{"compound": "tetragonal Ag2WS4 (silver tungsten sulfide)", "space_group": "I-42m", "system": "S_i defect", "method": "ML-r²SCAN+rVV10 with HSE06 band edges", "remark": "further charges may be stable", "transition level ε(+1/0) measured from the VBM [eV]": 0.14}
{"compound": "orthorhombic B4SnO7", "space_group": "Pmn2_1", "system": "Sn_i defect", "method": "ML-r²SCAN with HSE06 band edges", "remark": "further charges may be stable", "transition level ε(+1/0) measured from the VBM [eV]": 3.16}
{"compound": "monoclinic Zn4Ta2O9", "space_group": "P2_1", "system": "V_O defect", "method": "ML-hybrid DFT (HSE06)", "remark": "further charges may be stable", "transition level ε(+1/0) measured from the VBM [eV]": 3.43}
{"compound": "Ba2LuOsO6", "space_group": "Fm-3m", "system": "O vacancy", "method": "ML-DD-RSH-CAM", "remark": "further charges may be stable", "transition level ε(+1/0) measured from the VBM [eV]": 2.23}
{"compound": "trigonal In2TeO6 (indium tellurate)", "space_group": "P321", "system": "Cr_In defect", "method": "ML-DD-RSH-CAM", "remark": "further charges may be stable", "transition level ε(+1/0) measured from the VBM [eV]": 1.52}
{"compound": "cubic Rb2Se (rubidium selenide)", "space_group": "Fm-3m", "system": "F_Se defect", "method": "ML-r²SCAN+rVV10 with HSE06 band edges", "remark": "further charges may be stable", "transition level ε(+1/0) measured from the VBM [eV]": 2.24}
{"compound": "monoclinic LiMgAlP2", "space_group": "P2_1/c", "system": "V_P defect", "method": "ML-hybrid DFT (HSE06)", "remark": "further charges may be stable", "transition level ε(+1/0) measured from the VBM [eV]": 1.75}
{"compound": "triclinic NaGeS2", "space_group": "P-1", "system": "P_Ge defect", "method": "ML-hybrid DFT (HSE06)", "remark": "further charges may be stable", "transition level ε(+1/0) measured from the VBM [eV]": 1.98}
{"compound": "CsSb(PO4)2", "space_group": "P-3", "system": "C on O's site", "method": "ML-r²SCAN with HSE06 band edges", "remark": "further charges may be stable", "transition level ε(+1/0) measured from the VBM [eV]": 3.05}
{"compound": "tetragonal CuGa3As2Te2", "space_group": "P-4m2", "system": "Te_As defect", "method": "ML-r²SCAN with HSE06 band edges", "remark": "further charges may be stable", "transition level ε(+1/0) measured from the VBM [eV]": 0.94}
{"compound": "orthorhombic TiGeO4", "space_group": "Cmmm", "system": "vanadium substituting for titanium", "method": "ML-hybrid DFT (HSE06)", "remark": "further charges may be stable", "transition level ε(+1/0) measured from the VBM [eV]": 1.16}
{"compound": "tetragonal CaMg3S4", "space_group": "I-42m", "system": "La_Ca defect", "method": "ML-r²SCAN+rVV10 with HSE06 band edges", "remark": "further charges may be stable", "transition level ε(+1/0) measured from the VBM [eV]": 3.86}
{"compound": "rhombohedral Mn3WO6", "space_group": "R-3", "system": "V_O defect", "method": "ML-DD-RSH-CAM", "remark": "further charges may be stable", "transition level ε(+1/0) measured from the VBM [eV]": 2.88}
{"compound": "CdP2", "space_group": "P43212", "system": "Se on P's site", "method": "ML-r²SCAN with HSE06 band edges", "remark": "further charges may be stable", "transition level ε(+1/0) measured from the VBM [eV]": 1.57}
{"compound": "tetragonal LiGeBO4", "space_group": "I-4", "system": "Br_O defect", "method": "ML-hybrid DFT (HSE06)", "remark": "further charges may be stable", "transition level ε(+1/0) measured from the VBM [eV]": 4.96}
{"compound": "trigonal Sr3ZnNb2O9 (strontium zinc niobate)", "space_group": "P-3m1", "system": "Al_Nb defect", "method": "ML-r²SCAN with HSE06 band edges", "remark": "further charges may be stable", "transition level ε(+1/0) measured from the VBM [eV]": 0.81}
{"compound": "trigonal Na2HfTeO6", "space_group": "P-31c", "system": "V_O defect", "method": "ML-r²SCAN with HSE06 band edges", "remark": "further charges may be stable", "transition level ε(+1/0) measured from the VBM [eV]": 2.23}
{"compound": "RhPSe", "space_group": "P213", "system": "Cl on Se's site", "method": "ML-r²SCAN with HSE06 band edges", "remark": "further charges may be stable", "transition level ε(+1/0) measured from the VBM [eV]": 1.73}
{"compound": "LaAlO3", "space_group": "R-3c", "system": "Ti on Al's site", "method": "ML-r²SCAN with HSE06 band edges", "remark": "further charges may be stable", "transition level ε(+1/0) measured from the VBM [eV]": 3.89}
{"compound": "monoclinic Y4MnS7", "space_group": "Cm", "system": "V_Mn defect", "method": "ML-hybrid DFT (HSE06)", "remark": "further charges may be stable", "transition level ε(+1/0) measured from the VBM [eV]": 0.25}
{"compound": "cubic PdP2 (palladium diphosphide)", "space_group": "Pa-3", "system": "H_i defect", "method": "ML-r²SCAN with HSE06 band edges", "remark": "further charges may be stable", "transition level ε(+1/0) measured from the VBM [eV]": 0.56}
{"compound": "BaNI", "space_group": "R-3m", "system": "Ge on N's site", "method": "ML-r²SCAN+rVV10 with HSE06 band edges", "remark": "further charges may be stable", "transition level ε(+1/0) measured from the VBM [eV]": 0.91}
{"compound": "double perovskite calcium magnesium tungstate", "system": "La_Ca defect", "method": "ML-r²SCAN with HSE06 band edges", "remark": "further charges may be stable", "transition level ε(+1/0) measured from the VBM [eV]": 4.00}
{"compound": "orthorhombic Li3NbO3", "space_group": "Pmn2_1", "system": "I_O defect", "method": "ML-r²SCAN with HSE06 band edges", "remark": "further charges may be stable", "transition level ε(+1/0) measured from the VBM [eV]": 1.32}